The following values are all machine-learning estimates of the named functional's results, rather than calculations or measurements. Some random noise has been added.

For the E$_{bind}$ (energy cost of separating the pair) for neutral pair from neutral constituents of the (W$_{i}$–Fe$_{Ti}$) defect complex in tetragonal strontium titanate (No. 140), ML-HSE06 hybrid DFT yields 5.5 eV.
The ML-HSE06 hybrid DFT value of the binding energy (neutral pair relative to its separate neutral parts, positive if bound) for a complex of substitutional vanadium on the W site and the iron adatom at nearest-neighbour separation in ML WS2 is 2.2 eV.
System: the Br_Se substitutional defect and an extra copper atom on the monolayer in adjacent positions in the ML WSe2 lattice; functional: ML-HSE06 hybrid DFT; neutral-pair binding energy (positive when the pair is more stable than its separate neutral parts): about 2.35 eV.
With ML-HSE06 hybrid DFT, the association energy (energy released on pairing) for neutral pair from neutral constituents for Mo on Al's site next to interstitial Li in α-Al2O3 (R-3c) is 0.7 eV.
According to ML-HSE06 hybrid DFT, the binding energy (energy released when two neutral defects form a neutral pair) for a pair of adjacent defects in ML MoSe2 comprising an extra nitrogen atom on the monolayer and nitrogen substituting for Se equals 1.54 eV.
Note on a vacancy of Ti next to P on O's site in tetragonal SrTiO3 (I4/mcm): pairing energy (neutral defects, energy cost of separating the pair) with ML-HSE06 hybrid DFT is 7.2 eV.
When the Zr vacancy next to Bi incorporated on the Si sublattice in ZrSiO4 (No. 141) is treated with ML-HSE06 hybrid DFT, the E_bind (neutral pair from neutral constituents, positive means attraction) is 5.83 eV.
